Estimated by a model fitted to DFT

| Formula | Method | Remark | Work of separation W_sep [J m-2] |
|---|---|---|---|
| Fm3̄m Cu(111) on P2₁3 FeSi(100) | surrogate r2SCAN+rVV10 | this method failed a lab check: work of separation | 3.57 |
| Fm3̄m Pd(100) on R3̄m TlSbTe₂(011̄2) | surrogate r2SCAN+rVV10 | this method failed a lab check: work of separation | 2.53 |
| P6₃/mmc Zr(101̄0) on P4/mmm K₂PdCl₄(111) | surrogate r2SCAN+rVV10 | this method failed a lab check: work of separation | 2.31 |
| Fm-3m KCl(100) on C2/m HgCdO2(010) | surrogate r2SCAN+rVV10 | - | 0.41 |
| R3̄m RbNdSe₂(0001) on P6₃/mmc MoSe₂(0001) | surrogate r2SCAN+rVV10 | - | 0.29 |
| I4/mcm Ta5Si3(101) on I41/amd Sn(100) | surrogate r2SCAN+rVV10 | - | 2.61 |
| P6₃mc CuI(101̄0) on Fm3̄m PbS(111) | surrogate r2SCAN+rVV10 | - | 0.34 |
| Pnnm CaCl2(010) on R-3m Ba3Nb2O8(01-12) | surrogate r2SCAN+rVV10 | - | 0.98 |
| Fm3̄m ZrB₁₂(100) on F4̄3m BN(110) | surrogate r2SCAN+rVV10 | this method failed a lab check: work of separation | 1.83 |
| P6₃/mmc Ti₂AlN(101̄0) on R3̄ Y₆WO₁₂(112̄0) | surrogate r2SCAN+rVV10 | this method failed a lab check: work of separation | 1.06 |
| Pm-3m MgAu(110) on Fm-3m LiBr(100) | surrogate r2SCAN+rVV10 | this method failed a lab check: work of separation | 0.36 |
| Pm3̄m YbIn(110) on Imm2 SrSi₆N₈(010) | surrogate r2SCAN+rVV10 | this method failed a lab check: work of separation | 1.69 |